About these data: all values are estimated by a machine-learned model of the named method and are neither calculated nor measured. Some random noise has been added.

Using estimated HSE06, we find that the binding energy (neutral pair relative to its separate neutral parts, positive if bound) for a complex of a single Ca atom replacing Ge and the Au_i defect at nearest-neighbour separation in Ge is 2.8 eV.
Next is SiGe (F-43m) with Pt at an interstitial site sitting right next to the Zn-on-Si substitution, where estimated HSE06 puts the neutral complex binding energy at 1.56 eV.
With exchange and correlation described by estimated HSE06, the total association energy (energy released when the vacancy and all dopants come together, all species neutral) for the BeSeV complex in silicon is 4.33 eV.
If you need the best-site segregation energy (interface minus semiconductor interior) for the vanadium interstitial at the buried interface of Ba-covered Si(001) (remark: an idealized interface), estimated r2SCAN gives about -0.9 eV.
The estimated r2SCAN result for the work of separation (relaxed separated slabs minus the joined interface, per unit area, with the impurity on its preferred side) of Re(0001) deposited over 1.3e15 atoms/cm² of N on rutile-type SnO2(101) (remark: not checked against measurements) is 0.5 J/m2.
Evaluating the defect-defect binding energy for one Zr atom in place of a host Si atom immediately neighbouring one Hf atom in place of a host Si atom in silicon (remark: all defects neutral) with estimated HSE06 gives about 2.0 eV.
We report the estimated r2SCAN relaxed work of separation (cost per unit area of detaching the film, with the impurity on the more favourable face) for Pb(001) on X2 oxyorthosilicate-type Y2SiO5(001) with S at 1 monolayer coverage trapped beneath the film (remark: not checked against measurements) as 0.5 J/m2.
For Pt(001)/antifluorite-type Li2O(110) with 1.1e15 atoms/cm² of H between film and substrate (remark: not checked against measurements), the relaxed film-substrate work of separation at the estimated r2SCAN level of theory is about 1.3 J/m².
Modelling an extra Mo atom between lattice sites at the junction of Cd and SiGe(110) (remark: an idealized interface) with estimated r2SCAN, one finds that the segregation energy (negative when the best interface site is more stable than a site inside the semiconductor) is -1.0 eV.
